Surrogate-model predictions

With ML-predicted r2SCAN, we obtain for In_int [+1] in SiC (4H) a migration barrier of 2.21 eV.